# Predictions of a model fitted to DFT for known or invented materials (not first-principles results)

With ML-r2SCAN, we obtain for NbAuLaAl (Pmmm) a stiffness coefficient c44 of 43 GPa.

Calculations on HfZrGa2O8 (F222) with ML-r2SCAN yield a stiffness coefficient c44 of 70 GPa.

Calculations on BaCaLaAuO6 (Fm-3m) with ML-r2SCAN yield a stiffness coefficient c44 of 44 GPa.

Calculations on Fe2Co2Ir2ZnAl (P-4m2) with ML-r2SCAN yield a stiffness coefficient c44 of 142 GPa.

Calculations on Ti3FeCu2C2 (P4/mmm) with ML-r2SCAN yield a stiffness coefficient c44 of 81 GPa.

With ML-r2SCAN, we obtain for BaGaAsSn2 (I-4m2) a stiffness coefficient c44 of 20 GPa.

With ML-r2SCAN, we obtain for LaNiAl11 (C2/m) a stiffness coefficient c44 of 46 GPa.

With ML-r2SCAN, we obtain for KLaO2 (C2/c) a stiffness coefficient c44 of 30 GPa.

With ML-r²SCAN+rVV10, we obtain for AgZn2Cl5 (P42/mnm) a stiffness coefficient c44 of 8 GPa.

With ML-r2SCAN, we obtain for Sc4Pd3Al (P4/mmm) a stiffness coefficient c44 of 52 GPa.

With ML-r2SCAN, we obtain for BaMo4N5 (P4/mmm) a stiffness coefficient c44 of 82 GPa.

With ML-r2SCAN, we obtain for ZrCd2SnBi4O12 (C2/m) a stiffness coefficient c44 of 42 GPa.

With ML-r2SCAN, we obtain for Ca5ZnIn3 (P63/mcm) a stiffness coefficient c44 of 20 GPa.

Calculations on V2Mn3Ga (Cmmm) with ML-r2SCAN yield a stiffness coefficient c44 of 99 GPa.

Calculations on Ni3Zn3Ir8 (Immm) with ML-r2SCAN yield a stiffness coefficient c44 of 137 GPa.

Calculations on YAlGa2Ru2 (P-6m2) with ML-r2SCAN yield a stiffness coefficient c44 of 67 GPa.

Calculations on Sc2TiGa2 (C2/m) with ML-r2SCAN yield a stiffness coefficient c44 of 62 GPa.

With ML-r2SCAN, we obtain for PdZnAl3 (Cmce) a stiffness coefficient c44 of 55 GPa.

With ML-r²SCAN+rVV10, we obtain for Ba12Sr9In4Sb20 (Cmm2) a stiffness coefficient c44 of 19 GPa.

With ML-r2SCAN, we obtain for LaRuZnGa2 (P4/mmm) a stiffness coefficient c44 of 23 GPa.

With ML-r2SCAN, we obtain for Au5Ga4 (I4/m) a stiffness coefficient c44 of 18 GPa.

With ML-r2SCAN, we obtain for Sc6ZnGaC2 (P4) a stiffness coefficient c44 of 62 GPa.

With ML-r2SCAN, we obtain for Ta3ZrP (Pm-3m) a stiffness coefficient c44 of 75 GPa.

With ML-r2SCAN, we obtain for TaNbMo4 (Cmmm) a stiffness coefficient c44 of 100 GPa.

With ML-r²SCAN+U, we obtain for YV5Co2GeO16 (Fddd) a stiffness coefficient c44 of 79 GPa.

With ML-r2SCAN, we obtain for In2Sn4B (P3m1) a stiffness coefficient c44 of 19 GPa.

With ML-r2SCAN, we obtain for IrGaAl2 (I4/mmm) a stiffness coefficient c44 of 76 GPa.

Calculations on SrCrFeB2 (I-4m2) with ML-r2SCAN yield a stiffness coefficient c44 of 41 GPa.

Calculations on Ba4Ca6Si6Ag3Ge2P3 (P-6m2) with ML-r2SCAN yield a stiffness coefficient c44 of 31 GPa.

With ML-r2SCAN, we obtain for Mg2AgPt2N3 (C2/c) a stiffness coefficient c44 of 46 GPa.

Calculations on Pd7SnSi2 (I4/mmm) with ML-r2SCAN yield a stiffness coefficient c44 of 55 GPa.

With ML-r2SCAN, we obtain for Ca7NiMo8O32 (P1) a stiffness coefficient c44 of 37 GPa.